{"compound": "hexagonal MnBi(10-10)/monoclinic Cu2SnS3(010) Schottky contact", "method": "ML-r2SCAN+rVV10 with HSE06 band edges", "remark": "this method failed a lab check", "E_c − E_F at the interface [eV]": 0.0}
{"compound": "In2CaSc", "space_group": "#65", "method": "ML-r2SCAN", "E_f [eV/atom]": -0.5}
{"compound": "Au13Co2V", "space_group": "#8", "method": "ML-r2SCAN", "E_f [eV/atom]": 0.1}
{"compound": "Ti2Pd on Si(110)", "method": "ML-r2SCAN with HSE06 band edges", "remark": "this method failed a lab check", "E_c − E_F at the interface [eV]": 0.3}